Machine-learning estimates, not calculations

Q: What does ML-HSE06 hybrid DFT give for a defect pair of B-site Ni and B-site Mo in c-BN (remark: shallow levels aren't counted)?
A: The charge-state transition level (+2/+1) referenced to the VBM is 1.48 eV.

Task: estimate the surrogate HSE06 hybrid DFT result for a defect pair of a Zr monovacancy and O-site S in monoclinic ZrO$_2$ (P2$_1$/c, no. 14) (remark: shallow levels aren't counted).
Answer: charge-state transition level (+4/+2) referenced to the VBM 1.87 eV

Task: estimate the ML-estimated HSE06 hybrid DFT result for a defect pair of K in an interstitial position and O-site C in monoclinic HfO$_2$ (remark: shallow levels aren't counted).
Answer: charge-state transition level (+4/+2) referenced to the VBM 2.61 eV

Q: What does surrogate HSE06 hybrid DFT give for a defect pair of Ga-site Sc and N-site I in wurtzite GaN (P6$_3$mc, no. 186) (remark: shallow levels aren't counted)?
A: The charge-state transition level (+2/0) referenced to the VBM is 2.91 eV.

Q: What does ML-estimated HSE06 hybrid DFT give for a defect pair of Si-site Re and Si-site Hf in sinoite (Si$_2$N$_2$O) (remark: shallow levels aren't counted)?
A: The charge-state transition level (0/-1) referenced to the VBM is 4.47 eV.

Task: estimate the ML-estimated HSE06 hybrid DFT result for a defect pair of Ga-site W and Ga-site Ta in monoclinic Ga$_2$O$_3$ (remark: shallow levels aren't counted).
Answer: charge-state transition level (+1/0) referenced to the VBM 3.88 eV

Q: What does estimated HSE06 hybrid DFT give for a defect pair of Al-site Zr and Al-site Mn in alpha-Al$_2$O$_3$ (remark: shallow levels aren't counted)?
A: The charge-state transition level (-2/-3) referenced to the VBM is 8 eV.

Task: estimate the estimated HSE06 hybrid DFT result for Na on Al's site next to Sc on Al's site in wurtzite AlN (P63mc) (remark: shallow levels aren't counted).
Answer: charge-state transition level (+1/0) referenced to the VBM 0.39 eV